These calculated values have been blurred a little, so none is exact

HfO2 (space group Pca21), O_i interstitial by approximate HSE06 (remark: the host may rearrange around O_i(+2)) -> ε(+2/0) referenced to the valence band edge 0.53 eV